Predictions of a model fitted to DFT:

[ML-r²SCAN with HSE06 band edges] HgBeTe2 (Pna21), interstitial Te, in the growth that favours it most (remark: further charges may be stable): formation energy with Fermi level in mid gap = 2.4 eV
[ML-DFT-r2SCAN] Cs2Hf(IO3)6 (P1): static permittivity = 11
[ML-DFT-r2SCAN] stack with a mixed oxide of rubidium (75%) and neodymium (25%) between amorphous SiO₂ and amorphous HfO₂ (remark: a learned potential made the glass; this method failed a lab check; the HfO2 is largely crystalline): threshold shift = -1.77 V
[an ML model of the study of adsorption in HSE06 (starting from r²SCAN+rVV10's structures)] orthorhombic Zr₃Ta₃Tc₄Ru₈ (Pmm2, orthorhombic), (001) face: adsorption energy of H by HSE06 = -0.9 eV